Surrogate-model predictions

Fm-3m YH2(111) on P42/mnm MgF2(110) / ML-predicted r²SCAN+rVV10 (remark: this method failed a lab check: work of separation) / W_sep 0.64 J/m2
R-3m Sb(0001) on I-42m Cu2ZnGeS4(110) / ML-predicted r²SCAN+rVV10 (remark: this method failed a lab check: work of separation) / W_sep 0.38 J/m2
Sm (0001) (P63/mmc) on a ZnGeN2 (100) (Pna21) substrate / ML-predicted r²SCAN+rVV10 (remark: this method failed a lab check: work of separation) / W_sep 2.89 J/m2
W (110) (Im-3m) on a LaSe (100) (Fm-3m) substrate / ML-predicted r²SCAN+rVV10 / W_sep 1.98 J/m2